Estimates, from a fitted model

Columns: ML-estimated band gap [eV]; ML-estimated mean atomic volume [Å³]; ML-estimated total thermal conductivity [W/(m K)]; ML-estimated formation energy [eV/atom]; ML-estimated high-frequency dielectric constant
InSiTe is 1.23, 28.7, 5.8, -0.27, 10.4
K₃Tb(BH₄)₆ is 6.60, 11.11, 2.43, -0.33, 2.50
PIO₆ is 3.52, 13.32, 6.5, -1.20, 3.13
Ag2CdGeSe4 is 1.42, 25.8, 0.55, -0.35, 7.5
K₂SnI₄ is 2.09, 43.5, 0.425, -1.13, 4.69
Rb4Cu3Bi9Sr17 is 0.54, 38.8, 0.64, -0.71, 9.2
CsMo0.05Au0.95 is 2.13, 38.5, 0.97, -0.28, 6.3
Al₂O₂(TeO₃) is 4.69, 12.08, 3.95, -2.56, 3.42
YVC2O8 (Aem2) is 3.25, 11.82, 3.98, -2.30, 3.52
F₁.₉H₀.₁ is 5.36, 14.37, 1.64, -0.23, 2.36
K3Cr2As3Se12 is 1.13, 27.4, 0.84, -0.58, 6.8
Ba₆Al₄B₁₄S₃₃ (No. 2) is 3.33, 20.9, 1.38, -1.13, 4.66
MnTe₃O₈ is 2.62, 13.28, 2.47, -1.32, 4.75
ZrNbB₂N₅ is 2.36, 10.55, 7.2, -1.22, 7.3
Na2CdGe1.9Si0.1S6 is 2.84, 24.0, 1.11, -0.82, 4.46
Ca₂TeSe is 3.76, 29.0, 5.0, -2.10, 5.4
Mg₀.₉Cu₀.₁Se is 3.15, 21.9, 2.39, -1.40, 5.3
La₆SrPt₂S₁₄ is 1.71, 23.2, 1.12, -1.95, 6.9
Li3La3Sm2O9 is 5.03, 13.39, 1.69, -3.32, 4.29
Cs₀.₀₃Tl₀.₉₇I is 2.75, 38.4, 0.419, -0.67, 6.4
N2H8Pd0.03Pt0.97Cl6 (Fm-3m) is 2.42, 14.17, 1.46, -0.62, 3.15
Cu₂.₁Zn₁.₀₃Ge₀.₄₂Si₀.₅₄Te₀.₂₄Se₃.₇₆ is 1.61, 21.8, 1.65, -0.47, 8.0
CsSm2F7 is 9.55, 16.88, 1.62, -4.12, 2.29
BiOBr₀.₁₅I₀.₈₅ is 1.70, 24.0, 0.85, -1.01, 7.4
BaCo₂GeS₄ is 1.29, 20.6, 1.59, -0.95, 7.6
Gd0.5Bi0.5N (Fm-3m) is 0.69, 16.45, 4.38, -0.70, 11.6
FeZnMo3S8 (P63mc) is 0.87, 17.85, 4.14, -0.86, 10.7
SbSn₂Br₅ is 2.36, 32.0, 0.61, -0.76, 6.0
Ag0.12Cu1.88CdSnS4 is 1.38, 21.4, 2.68, -0.52, 7.4
Li₃GdC₃O₉ is 6.44, 10.57, 2.38, -2.28, 2.76
Au₄SiAs₁₀ is 0.62, 21.2, 2.06, -0.05, 21.7
Cs₂I₆Se is 1.30, 42.6, 0.416, -0.77, 6.3